Estimated by a model fitted to DFT

crystal, space group, system, functional, remark, result
B1 magnesium oxide, -, Be(Mg)-H(i), ML-HSE06 hybrid DFT, shallow levels aren't counted, (1−/1+) thermodynamic transition level above the valence band edge 4.65 eV
zinc-blende gallium arsenide, "F-43m, no. 216", Si(Ga)-Li(i), estimated HSE06 hybrid DFT, shallow levels aren't counted, (0/2+) thermodynamic transition level above the valence band edge 1.22 eV
HfZrO4, Pc, "Be on Hf's site next to Y on Hf's site, an ordered alloy", estimated HSE06 hybrid DFT, shallow levels aren't counted, (3−/1−) thermodynamic transition level above the valence band edge 1.8 eV
h-boron nitride, "P63/mmc, no. 194", C(N)-Y(B), ML-predicted HSE06 hybrid DFT, shallow levels aren't counted, (2+/3+) thermodynamic transition level above the valence band edge 0.04 eV
ZB indium phosphide, -, Sc(In)-H(i), estimated HSE06 hybrid DFT, shallow levels aren't counted, (1−/1+) thermodynamic transition level above the valence band edge 1.31 eV
corundum (alumina), -, Si(Al)-Sn(Al), surrogate HSE06 hybrid DFT, shallow levels aren't counted, (0/2+) thermodynamic transition level above the valence band edge 5.28 eV
rhombohedral perovskite lanthanum aluminate, -, Ni(Al)-Sb(La), surrogate HSE06 hybrid DFT, shallow levels aren't counted, (3−/1−) thermodynamic transition level above the valence band edge 4.73 eV
3C-silicon carbide, -, Ag(Si)-v(Si), surrogate HSE06 hybrid DFT, shallow levels aren't counted, (0/1+) thermodynamic transition level above the valence band edge 0.29 eV
zinc-blende SiGe, F-43m, "Cr on Ge's site next to Sc on Si's site, an ordered alloy", ML-estimated HSE06 hybrid DFT, shallow levels aren't counted, (1−/1+) thermodynamic transition level above the valence band edge 0.51 eV
hexagonal lanthanum oxide, "P-3m1, no. 164", Ga(La)-H(i), ML-HSE06 hybrid DFT, shallow levels aren't counted, (3−/1−) thermodynamic transition level above the valence band edge 4.56 eV
monoclinic hafnium oxide, -, B(Hf)-C(O), ML-predicted HSE06 hybrid DFT, shallow levels aren't counted, (3−/1+) thermodynamic transition level above the valence band edge 3.73 eV
zinc-blende aluminum arsenide, -, Sn(Al)-Co(i), ML-predicted HSE06 hybrid DFT, shallow levels aren't counted, (0/1+) thermodynamic transition level above the valence band edge 1.9 eV
2H-molybdenum disulfide, -, Ag(Mo)-Br(S), ML-HSE06 hybrid DFT, shallow levels aren't counted, (2−/1−) thermodynamic transition level above the valence band edge 1.05 eV
Si2N2O, Cmc21, C on O's site next to Fe on Si's site, surrogate HSE06 hybrid DFT, shallow levels aren't counted, (1−/0) thermodynamic transition level above the valence band edge 2.43 eV
zircon (ZrSiO4), -, Al(Zr)-Cd(Zr), ML-estimated HSE06 hybrid DFT, shallow levels aren't counted, (1−/0) thermodynamic transition level above the valence band edge 0.82 eV
C-type yttrium oxide, -, v(O)-Cl(i), ML-HSE06 hybrid DFT, shallow levels aren't counted, (0/1+) thermodynamic transition level above the valence band edge 4.13 eV